Estimates, from a fitted model

# ML-estimated Debye temperature θ_D [K]; ML-estimated enthalpy of formation [eV/atom]; ML-estimated thermal conductivity [W/(m K)]
strontium zinc tin arsenide (Sr₂Zn₂SnAs₄): 260 -0.71 1.29
W₀.₇Re₀.₃ intermetallic: 370 0.01 33.3
ytterbium lutetium sulfide (Yb₀.₈Lu₁.₂S₃): 250 -2.29 2.04
Ti3CoC2: 600 -0.74 19.6
CaSiP: 430 -0.80 12.8
lanthanum neodymium oxide (La₀.₂Nd₁.₈O₃): 370 -3.73 2.09
MgCdSO: 310 -1.70 5.8
rubidium selenide (RbSe₃): 150 -0.57 0.77
OsBr4: 120 -0.31 1.41
Ti₂CSe: 620 -1.21 21.2
niobium nickel silicide (NbNiSi): 480 -0.71 11.1
TbZrCu₄ intermetallic (No. 216): 280 -0.25 20.7
strontium bismuth iridium oxide (Sr₂BiIrO₆): 320 -1.96 1.72
Fe₂Co₅ intermetallic: 440 -0.06 107
magnesium arsenide (MgAs): 320 -0.59 2.34
strontium copper arsenide (Sr₂Cu₆As₅): 250 -0.44 25.1